Task: estimate the ML-DFT-r2SCAN result for hexagonal Fr2Rb2YbPSe2O12 (space group P6_3).
Answer: average electron effective mass 45 m_0

Q: What does ML-DFT-r2SCAN give for AcNiP (space group P-62m)?
A: The elastic shear modulus is 38 GPa.

Task: estimate the ML-DFT-HSE06 result for the (001) surface of Rb2CdZn2O4 (space group C2/m) (from the bulk band edges).
Answer: ionisation energy 2.7 eV

Q: What does ML-r2SCAN+rVV10 give for monolayer ZrNCl on 1T-TaS2?
A: The ideal work of separation (unrelaxed) is 0.2 J/m².

Task: estimate the ML-DFT-r2SCAN result for a neutral titanium-site vacancy in tetragonal Ti5Te4 (space group I4/m) (Ti-rich).
Answer: energy of formation 0.9 eV

Task: estimate the ML-DFT-HSE06 result for the (001) surface of monoclinic MgHTe (space group C2/m) (from the bulk band edges).
Answer: ionisation energy 5.7 eV

Q: What does ML-HSE06 + SOC give for the InAlP (In fraction 0.9375)/HgZnSe (Hg fraction 0.5625) interface, strained to Hg0.5625Zn0.4375Se (001) (remark: this method failed a lab check)?
A: The hole barrier from In0.9375Al0.0625P into Hg0.5625Zn0.4375Se is 0.0 eV.

Q: What does ML-DFT-r2SCAN give for Zn5Re2N8 (space group I-4m2)?
A: The formation energy is -0.1 eV per atom.

Q: What does ML-DFT-r2SCAN give for the (130) surface of orthorhombic Sr2CdN2 (space group Cmc2_1)?
A: The surface formation energy is 0.7 J/m².

Q: What does ML-r2SCAN+rVV10 give for amorphous Al0.44La0.31Ta0.25Ox (remark: a learned potential made the glass)?
A: The Young's modulus E is 101 GPa.

Q: What does ML-DFT-r2SCAN give for an YRh/CdS(10-10) Schottky contact?
A: The specific interface energy γi is -1.2 J/m².

Task: estimate the ML-DFT-r2SCAN result for the (111) surface of orthorhombic ZrTe (zirconium monotelluride) (space group Cmcm).
Answer: E_vac − EF 3.6 eV

Q: What does an ML model of a learned potential give for amorphous germanium-tellurium (10 at.% Ge and 90 at.% Te)?
A: The mass density (ρ) is 5.6 g cm⁻³.

Q: What does ML-r2SCAN+rVV10 give for RbHgRhBr6 (space group C2/c)?
A: The average electron effective mass is 4 m_0.

Task: estimate the ML-r2SCAN with HSE06's shift result for amorphous Hf83Zr11Si6 oxynitride with 23% N (remark: a learned potential made the glass; this method failed a lab check).
Answer: estimated optical band gap Eg from the Tauc plot 3.8 eV

Q: What does ML-DFT-r2SCAN give for triclinic CsKTlZn2F7 (space group P1)?
A: The ε_inf is 2.6.

Task: estimate the ML-DFT-r2SCAN result for the (112) surface of tetragonal Hf2Ni2InBi (space group I-42d).
Answer: ionisation energy 4.1 eV

Q: What does ML-DFT-r2SCAN give for trigonal V2Os3Al (space group P-3m1)?
A: The formation energy is -0.5 eV per atom.

Task: estimate the ML-DFT-r2SCAN result for the (0001) surface of hexagonal CaNi3Al2 (space group P6/mmm).
Answer: E_vac − EF 3.7 eV

Q: What does ML-r2SCAN on a learned potential's paths give for ruthenium vacancy diffusion in orthorhombic Mg2RuIrP2 (space group Ibam) (path: the easiest)?
A: The diffusion energy barrier is 2.8 eV.

Task: estimate the ML-DFT-r2SCAN result for the amorphous SiO2/HfO2 interface modified by an oxide layer of 75 at.% Dy and 25 at.% Mo on a cation basis (remark: a learned potential made the glass; this method failed a lab check; the HfO2 is largely crystalline).
Answer: ΔVth -0.29 V

Q: What does ML-r2SCAN+rVV10 with HSE06 band edges give for a NdTe(100) (Fm-3m) contact to SiC2N4(100) (Pn-3m) (remark: this method failed a lab check; 4f levels left out)?
A: The Ec − EF at the interface is 2.4 eV.

Q: What does an ML model of a dielectric-dependent hybrid + SOC give for the β-(Al0.75In0.25)2O3/β-(Al0.375Ga0.625)2O3 interface, strained to β-Al0.75Ga1.25O3 (010) (remark: this method failed a lab check)?
A: The hole barrier from β-Al1.5In0.5O3 into β-Al0.75Ga1.25O3 is -0.2 eV.

Task: estimate the ML-r2SCAN+rVV10 result for monoclinic HgZn4Te5 (space group P2_1).
Answer: bulk elastic modulus 50 GPa